According to ML-r2SCAN+rVV10, amorphous Si70Ge24La6 oxide (remark: a learned potential made the glass) has a modulus of elasticity of 60 GPa. At the ML-r²SCAN level, amorphous Co$_{60}$Fe$_{15}$W$_{5}$B$_{20}$ (at.%) (remark: a learned potential made the glass; the modulus is about 15% above a fully relaxed glass's) shows a modulus of elasticity of 187 GPa. At the ML-r2SCAN+rVV10 level, amorphous Al81Ge11N8 oxide (remark: a learned potential made the glass) shows a modulus of elasticity of 155 GPa. According to ML-r²SCAN, amorphous Co74B13Al13 (remark: a learned potential made the glass; the modulus is about 15% above a fully relaxed glass's) has a modulus of elasticity of 163 GPa. At the ML-r2SCAN+rVV10 level, amorphous Ge32Se41Te27 (remark: a learned potential made the glass) shows a modulus of elasticity of 18.4 GPa. At the ML-r2SCAN+rVV10 level, amorphous As$_{4}$Sb$_{75}$Te$_{21}$ (at.%) (remark: a learned potential made the glass) shows a modulus of elasticity of 27.9 GPa. At the ML-r2SCAN+rVV10 level, amorphous (HfO$_{2}$)$_{0.872}$(TeO$_{2}$)$_{0.103}$(Al$_{2}$O$_{3}$)$_{0.026}$ (remark: a learned potential made the glass) shows a modulus of elasticity of 135 GPa. According to ML-r2SCAN+rVV10, amorphous (Al$_{2}$O$_{3}$)$_{0.527}$(MgO)$_{0.382}$(SiO$_{2}$)$_{0.092}$ (remark: a learned potential made the glass) has a modulus of elasticity of 138 GPa. At the ML-r2SCAN+rVV10 level, amorphous (SiO$_{2}$)$_{0.865}$(ZrO$_{2}$)$_{0.094}$(B$_{2}$O$_{3}$)$_{0.026}$(Nb$_{2}$O$_{5}$)$_{0.016}$ (remark: a learned potential made the glass) shows a modulus of elasticity of 62 GPa. At the ML-r2SCAN+rVV10 level, amorphous Si$_{0.65}$La$_{0.35}$O$_{1.05}$N$_{0.52}$ (remark: a learned potential made the glass) shows a modulus of elasticity of 99 GPa. According to ML-r2SCAN+rVV10, amorphous (Ga$_{2}$O$_{3}$)$_{0.392}$(TiO$_{2}$)$_{0.462}$(La$_{2}$O$_{3}$)$_{0.146}$ (remark: a learned potential made the glass) has a modulus of elasticity of 101 GPa. At the ML-r2SCAN+rVV10 level, amorphous (Nb$_{2}$O$_{5}$)$_{0.76}$(Al$_{2}$O$_{3}$)$_{0.24}$ (remark: a learned potential made the glass) shows a modulus of elasticity of 74 GPa. At the ML-r2SCAN+rVV10 level, amorphous Hf$_{62}$Ag$_{15}$Ge$_{23}$ (at.%) (remark: a learned potential made the glass) shows a modulus of elasticity of 107 GPa. According to ML-r²SCAN, amorphous Zr$_{58}$W$_{19}$Hf$_{12}$Ir$_{11}$ (at.%) (remark: a learned potential made the glass; the modulus is about 15% above a fully relaxed glass's) has a modulus of elasticity of 88 GPa. According to ML-r2SCAN+rVV10, amorphous Ge43Y20Se27Hf10 (remark: a learned potential made the glass) has a modulus of elasticity of 64 GPa. According to ML-r2SCAN+rVV10, amorphous (TeO$_{2}$)$_{0.644}$(GeO$_{2}$)$_{0.226}$(Nb$_{2}$O$_{5}$)$_{0.085}$(Al$_{2}$O$_{3}$)$_{0.045}$ (remark: a learned potential made the glass) has a modulus of elasticity of 55 GPa. According to ML-r2SCAN+rVV10, amorphous In69Mg22Sn9 oxide (remark: a learned potential made the glass) has a modulus of elasticity of 114 GPa. At the ML-r2SCAN+rVV10 level, amorphous Fe43N30H27 at 1.967 g/cm³ (remark: a learned potential made the glass) shows a modulus of elasticity of 111 GPa. According to ML-r2SCAN+rVV10, amorphous Zr77La19W4 oxide (remark: a learned potential made the glass) has a modulus of elasticity of 120 GPa. At the ML-r2SCAN+rVV10 level, amorphous Ge$_{11}$Sb$_{12}$Te$_{8}$Se$_{69}$ (at.%) (remark: a learned potential made the glass) shows a modulus of elasticity of 15.7 GPa. According to ML-r2SCAN+rVV10, amorphous Mo$_{28}$P$_{51}$C$_{21}$ (at.%, ρ = 1.978 g/cm³) (remark: a learned potential made the glass) has a modulus of elasticity of 120 GPa. According to ML-r2SCAN+rVV10, amorphous Sb$_{19}$Te$_{49}$S$_{32}$ (at.%) (remark: a learned potential made the glass) has a modulus of elasticity of 19.6 GPa. According to ML-r²SCAN, amorphous Fe$_{75}$Co$_{14}$N$_{11}$ (at.%) (remark: a learned potential made the glass; the modulus is about 15% above a fully relaxed glass's) has a modulus of elasticity of 150 GPa. At the ML-r²SCAN level, amorphous Fe$_{67}$Si$_{22}$B$_{11}$ (at.%) (remark: a learned potential made the glass; the modulus is about 15% above a fully relaxed glass's) shows a modulus of elasticity of 170 GPa.